Estimated by a model fitted to DFT

When Na on Ga's site next to interstitial O in beta-Ga2O3 is calculated with estimated HSE06 (remark: shallow levels aren't counted), the -2/-4 thermodynamic level (from VBM) is 3.91 eV. We ran ML-HSE06 on the F_O-Cr_i complex in rutile TiO2 (space group P42/mnm) and found that its binding energy of the pair in charge state 0 is 0.15 eV.